ML-r²SCAN predicts that KZnGaF6 (Imma, #74) has a hole effective mass m_p* of 2.24 m_0.

ML-r²SCAN predicts that KPbB5O9 (P2_1/c, #14) has a hole effective mass m_p* of 8.1 m_0.

ML-r²SCAN predicts that In6Sn8S19 (P1, #1) has a hole effective mass m_p* of 1.24 m_0.

ML-r²SCAN gives strontium orthoborate (Sr3(BO3)2) (R-3c, #167) a hole effective mass m_p* of 3.07 m_0.

ML-r²SCAN predicts that Sn3TiO5 (P21) has a hole effective mass m_p* of 1.01 m_0.

ML-r²SCAN predicts that KRbCrSbMoO9 (P-1, #2) has a hole effective mass m_p* of 14.6 m_0.

ML-HSE06 with spin-orbit coupling where it matters, averaged at 300 K, over all directions gives sodium antimonate (NaSbO3) (R-3, #148) a ⟨m_h*⟩ (HSE06) of 8.6 m_0.

ML-r²SCAN predicts that Mg2HfTiN4 (P2/m, #10) has a hole effective mass m_p* of 0.60 m_0.

ML-r2SCAN+rVV10 predicts that C12H15ClN2OP (P-1, #2) has a hole effective mass m_p* of 10.3 m_0.

ML-HSE06 with spin-orbit coupling where it matters, averaged at 300 K, over all directions predicts that Mg4TeSe3 (Pmc2_1, #26) (carriers: holes) has a ⟨m_h*⟩ (HSE06) of 1.17 m_0.

ML-r2SCAN+rVV10 predicts that RaMgF4 (Cmcm) has a hole effective mass m_p* of 5.6 m_0.

ML-r2SCAN+rVV10 gives Na2ZnGa2Sn3S6 (P-1, #2) a hole effective mass m_p* of 0.48 m_0.

ML-r2SCAN+rVV10 gives Bi2Te2IBr (P3m1, #156) a hole effective mass m_p* of 0.90 m_0.

ML-r2SCAN+rVV10 gives CaLi2PuCl8 (P2/m, #10) a hole effective mass m_p* of 3.9 m_0.

ML-r2SCAN+rVV10 gives Nb3H10O6F5 (Pbcm, #57) a hole effective mass m_p* of 6.3 m_0.

ML-r2SCAN+rVV10 gives LaTaSe4 (P-1, #2) a hole effective mass m_p* of 0.95 m_0.